Estimates from a network trained on simulations (not first-principles results)

[ML-HSEsol] Cr6US8 (R-3): estimated fundamental gap including spin–orbit effects = 1.0 eV
[ML-r2SCAN meta-GGA] La2Rh3PtGe4 (P-4m2): bulk modulus under hydrostatic loading = 139 GPa
[ML-r2SCAN meta-GGA] Ag3PbF7 (Cm): absolute value of the hydrostatic piezoelectric charge coefficient = 3.2 pC/N
[ML-r2SCAN meta-GGA] YSn3N5 (P212121): zero-point energy = 67 meV per atom